Neural-network predictions for materials that may not exist (not first-principles results).

single-layer bismuth oxybromide in contact with arsenic (01$\bar{1}$2)
functional: ML-r2SCAN+rVV10 with HSE06 band edges
remark: this method failed a lab check
barrier height Φ$_{Bn}$: -0.21 eV

single-layer zirconium nitride chloride in contact with AuIn$_2$ (111)
functional: ML-r2SCAN+rVV10 with HSE06 band edges
remark: this method failed a lab check
barrier height Φ$_{Bn}$: 0.16 eV

single-layer zirconium diselenide in contact with antimony (01$\bar{1}$2)
functional: ML-r2SCAN+rVV10 with HSE06 band edges
remark: this method failed a lab check
barrier height Φ$_{Bn}$: 0.23 eV

single-layer gallium(II) sulfide in contact with AuIn$_2$ (111)
functional: ML-r2SCAN+rVV10 with HSE06 band edges
remark: this method failed a lab check
barrier height Φ$_{Bn}$: 0.60 eV

single-layer WSi$_2$N$_4$ in contact with Ti$_3$C$_2$Cl$_2$
functional: ML-r2SCAN+rVV10 with HSE06 band edges
remark: this method failed a lab check
barrier height Φ$_{Bn}$: 1.90 eV

monolayer ZrNCl on Cd(10-10)
functional: ML-r2SCAN+rVV10 with HSE06 band edges
remark: this method failed a lab check
barrier height Φ$_{Bn}$: 0.16 eV

monolayer WSe2 on TaC(100)
functional: ML-r2SCAN+rVV10 with HSE06 band edges
remark: this method failed a lab check
barrier height Φ$_{Bn}$: 0.33 eV

single-layer tin monosulfide in contact with vanadium nitride (100)
functional: ML-r2SCAN+rVV10 with HSE06 band edges
remark: this method failed a lab check
barrier height Φ$_{Bn}$: 0.60 eV